crystal; symmetry; functional; reflectivity at the dip wavelength [%]
IrMnTi₄; P4/mmm, tetragonal; ML-r2SCAN; 49.5
S₅SbY₆; C2/m, monoclinic; ML-r2SCAN; 15.8
Cu₈In₄La₁₂N₂O₉; C2/m, monoclinic; ML-r2SCAN; 32.3
AcGeSc; P4/nmm, tetragonal; ML-r2SCAN; 43.4
BiInMgSn; P4mm, tetragonal; ML-r2SCAN; 71.6
Bi₃HoN₂NiNp; Imm2, orthorhombic; ML-r2SCAN; 42.5
Sr3Ca4Zn; P4/mmm; ML-r2SCAN; 45.8
ZrSc3Ta2Nb6Co4; Pm; ML-r2SCAN; 56.5
Al14Cr21Si2Ni3Ge32; R3m; ML-r2SCAN; 44.8
AuMg₆Rh₂; P3̄m1, trigonal; ML-r2SCAN; 48.9
ScFeTe; Imma; ML-r2SCAN; 37.6
Bi₂CrO₁₂Sr₆; I4/mmm, tetragonal; ML-r2SCAN; 8.8
Zr2H; C2/m; ML-r2SCAN; 50.1
Ca₃In₈La₃PtSr; Cmcm, orthorhombic; ML-r2SCAN; 52.0
MgReSr; I4/mmm, tetragonal; ML-r2SCAN+rVV10; 46.4
Al₂Ni₃; P1̄, triclinic; ML-r2SCAN; 36.6
La4Pd2In5; P2/m; ML-r2SCAN; 44.5
IrLaSnZn; R3m, rhombohedral; ML-r2SCAN; 40.3
AlNi₂Zn₂; C2/m, monoclinic; ML-r2SCAN; 40.4
Gd₃NiPd; P4/mmm, tetragonal; ML-r2SCAN; 41.9
Ga₄GeIn₂Sb; Fmmm, orthorhombic; ML-r2SCAN; 78.1
Mg₂SnZn₅; Immm, orthorhombic; ML-r2SCAN; 75.5
LaPd₆Si₃; Pmma, orthorhombic; ML-r2SCAN; 46.4
GaS₂Sn; P6₃/mmc, hexagonal; ML-r2SCAN+rVV10; 26.3
AuSe2; P21/c; ML-r2SCAN+rVV10; 36.3
AlB₆Cr₆Ni₂; P4/mbm, tetragonal; ML-r2SCAN; 48.3
CaCr₅; Cmmm, orthorhombic; ML-r2SCAN; 43.5
Al₂CaNi; Cmmm, orthorhombic; ML-r2SCAN; 42.2
Ca₄IrZn; C2/c, monoclinic; ML-r2SCAN; 41.4
AlIn₂Pt₃Sn₁₂; Cm, monoclinic; ML-r2SCAN; 64.9
SrNiGa5; P4/mmm; ML-r2SCAN; 62.0
Y3AsSe2; Immm; ML-r2SCAN; 6.7